Output of a DFT surrogate for real and hypothetical materials (not first-principles results):

a-(SnO₂)₀.₇₇₅(ZnO)₀.₁₀₅(Ga₂O₃)₀.₀₄₇(SiO₂)₀.₀₇₃
functional: ML-r2SCAN+rVV10
remark: a learned potential made the glass
Young's modulus: 121 GPa

a-(PbO)₀.₈₃(ZrO₂)₀.₁₇
functional: ML-r2SCAN+rVV10
remark: a learned potential made the glass
Young's modulus: 35.4 GPa

amorphous Sb20Sn50Se30
functional: ML-r2SCAN+rVV10
remark: a learned potential made the glass
Young's modulus: 33.8 GPa

a-Lu₄₆Ge₁₇As₃₇
functional: ML-r2SCAN+rVV10
remark: a learned potential made the glass
Young's modulus: 72 GPa

a-(Ta₂O₅)₀.₅₆(Al₂O₃)₀.₂₈(Y₂O₃)₀.₁₆
functional: ML-r2SCAN+rVV10
remark: a learned potential made the glass
Young's modulus: 105 GPa

a-Ge₃₀Se₂₇S₄₃
functional: ML-r2SCAN+rVV10
remark: a learned potential made the glass
Young's modulus: 13.8 GPa

amorphous Ta₅₄W₄₆ alloy
functional: ML-r2SCAN meta-GGA
remark: a learned potential made the glass; the modulus is about 15% above a fully relaxed glass's
Young's modulus: 175 GPa

a-(HfO₂)₀.₇₄₆(TiO₂)₀.₁₇₃(B₂O₃)₀.₀₈₁
functional: ML-r2SCAN+rVV10
remark: a learned potential made the glass
Young's modulus: 134 GPa

a-(Y₂O₃)₀.₅₉₈(Al₂O₃)₀.₂₇₁(HfO₂)₀.₁₃₁
functional: ML-r2SCAN+rVV10
remark: a learned potential made the glass
Young's modulus: 120 GPa

a-In₀.₆Si₀.₄O₀.₄₇₈N₀.₈₁₄
functional: ML-r2SCAN+rVV10
remark: a learned potential made the glass
Young's modulus: 125 GPa

amorphous Nb₆₈Ni₃₂ alloy
functional: ML-r2SCAN meta-GGA
remark: a learned potential made the glass; the modulus is about 15% above a fully relaxed glass's
Young's modulus: 121 GPa

a-(In₂O₃)₀.₄₆(HfO₂)₀.₄₁₃(Ta₂O₅)₀.₀₈₇(Ga₂O₃)₀.₀₄
functional: ML-r2SCAN+rVV10
remark: a learned potential made the glass
Young's modulus: 114 GPa

a-Zr₅₄B₄₆
functional: ML-r2SCAN meta-GGA
remark: a learned potential made the glass; the modulus is about 15% above a fully relaxed glass's
Young's modulus: 154 GPa

amorphous Ge59Sn33Mo8 oxide
functional: ML-r2SCAN+rVV10
remark: a learned potential made the glass
Young's modulus: 66 GPa

amorphous B40Hf34La26 oxide
functional: ML-r2SCAN+rVV10
remark: a learned potential made the glass
Young's modulus: 90 GPa

a-(SnO₂)₀.₇₇(ZnO)₀.₁₈(SiO₂)₀.₀₅
functional: ML-r2SCAN+rVV10
remark: a learned potential made the glass
Young's modulus: 121 GPa

a-(ZnO)₀.₅₇(SiO₂)₀.₂₂(WO₃)₀.₂₁
functional: ML-r2SCAN+rVV10
remark: a learned potential made the glass
Young's modulus: 64 GPa

amorphous Mg35Te48S17
functional: ML-r2SCAN+rVV10
remark: a learned potential made the glass
Young's modulus: 32.0 GPa

a-Si₀.₆₉Zr₀.₂₇Hf₀.₀₄O₀.₅₈N₀.₉₄₇
functional: ML-r2SCAN+rVV10
remark: a learned potential made the glass
Young's modulus: 160 GPa

a-(HfO₂)₀.₈₂₁(SiO₂)₀.₁₅₄(La₂O₃)₀.₀₂₆
functional: ML-r2SCAN+rVV10
remark: a learned potential made the glass
Young's modulus: 131 GPa

a-Zr₃₈Ag₃₅Se₂₇
functional: ML-r2SCAN+rVV10
remark: a learned potential made the glass
Young's modulus: 65 GPa

a-(HfO₂)₀.₈₄₅(La₂O₃)₀.₀₇(BaO)₀.₀₈₆
functional: ML-r2SCAN+rVV10
remark: a learned potential made the glass
Young's modulus: 120 GPa

a-Ge₃₂As₁₈Se₅₀
functional: ML-r2SCAN+rVV10
remark: a learned potential made the glass
Young's modulus: 23.2 GPa

amorphous Zr₆₅Al₁₈Mn₁₇ alloy
functional: ML-r2SCAN meta-GGA
remark: a learned potential made the glass; the modulus is about 15% above a fully relaxed glass's
Young's modulus: 81 GPa